Surrogate-model predictions

| Compound | Theory | Work of separation [J/m²] |
|---|---|---|
| Cmcm CaAg(111) on R-3m PtCoO2(0001) | estimated r2SCAN+rVV10 | 4.13 |
| cubic YRh2(111) on cubic PdCu3(111) | estimated r2SCAN+rVV10 | 3.35 |
| trigonal MgBe2N2(10-11) on cubic KMgF3(110) | estimated r2SCAN+rVV10 | 0.65 |
| cubic Nb3Au(110) on TaN(10-10) (P-62m) | estimated r2SCAN+rVV10 | 4.58 |
| cubic Rb2Te(110) on monoclinic Ca3WO6(001) | estimated r2SCAN+rVV10 | 0.53 |
| Fd-3m MgCu2(100) on P6/mmm YGa2(0001) | estimated r2SCAN+rVV10 | 2.36 |
| I4/mcm Mo2B(001) on Fd-3m HfMo2(100) | estimated r2SCAN+rVV10 | 5.66 |
| tetragonal MoSi2(001) on cubic ThRh3(111) | estimated r2SCAN+rVV10 | 4.07 |
| orthorhombic Pd3B(001) on tetragonal Zr5Te4(100) | estimated r2SCAN+rVV10 | 1.51 |
| tetragonal TiGa3(001) on cubic Na(100) | estimated r2SCAN+rVV10 | 0.99 |
| Ibam Ti6Ge5(010) on Cmcm ZrSi(010) | estimated r2SCAN+rVV10 | 2.65 |
| hexagonal Cr2AlC(0001) on cubic Pb(111) | estimated r2SCAN+rVV10 | 2.83 |